Estimates, from a fitted model

The material of interest, AlBaK$_{3}$Nb$_{4}$O$_{19}$, has an ML-estimated volume per atom of 16.7 Å³.